Compound, Space group, Theory, Estimated band gap [eV]
Tl3TiSb3S8, R-3m, ML-HSE06 hybrid DFT, 0.77
Li2TiI6 (lithium titanium iodide), "P42/mnm, no. 136", ML-HSEsol, 1.47
PdBa4SI2, "P2/m, no. 10", ML-HSE06 hybrid DFT, 0.00
ZnMgAlF6 (zinc magnesium aluminum fluoride), "P42nm, no. 102", ML-HSE06 hybrid DFT, 2.00
Cd3GeSe2F6, C2/m, ML-HSE06 hybrid DFT, 3.21
Nb2SiSe4, P21/c, ML-G0W0 with spin-orbit coupling, 0.62
Cs2MnTi2Te6 (cesium manganese titanium telluride), "C2/m, no. 12", ML-HSE06 hybrid DFT, 0.48
AuCaRbCsF8, "Cm, no. 8", ML-HSE06 hybrid DFT, 2.49
CdGa4S7 (cadmium gallium sulfide), "C2, no. 5", ML-G0W0 with spin-orbit coupling, 3.57
GaSeCl, "Pnnm, no. 58", ML-HSE06+D3, 3.79
AlBaSbSe4, "P21/m, no. 11", ML-HSE06 hybrid DFT, 2.30
Sr2MgSnO5, Cmc21, ML-HSE06 hybrid DFT, 4.00